Machine-learning estimates, not calculations

## diamond cubic elemental silicon (#227), substitutional Te atom next to a substitutional Pd atom
surrogate DFT-HSE06 results
complex binding energy (neutral defects, energy cost of separating the pair): 1.65 eV

## monoclinic HfO2 (P21/c), W on Hf's site next to interstitial Li
ML-DFT-HSE06 results
complex binding energy ((W_Hf–Li_i)^0 formed from W_Hf^- + Li_i^+, energy cost of separating the pair): 0.55 eV

## 4H-SiC (P63mc), Ti on C's site next to interstitial C
surrogate DFT-HSE06 results
complex binding energy ((Ti_C–C_i)^2+ formed from Ti_C^0 + C_i^2+, energy cost of separating the pair): 1.71 eV

## alpha-aluminum(III) oxide, C at an interstitial site next to Al-site Re
ML-DFT-HSE06 results
complex binding energy ((Re_Al–C_i)^7+ formed from Re_Al^3+ + C_i^4+, energy cost of separating the pair): -3.74 eV

## alpha-quartz SiO2 (P3221), Te on O's site next to Te on O's site
ML-predicted DFT-HSE06 results
complex binding energy ((Te_O–Te_O)^0 formed from Te_O^0 + Te_O^0, energy cost of separating the pair): 0.58 eV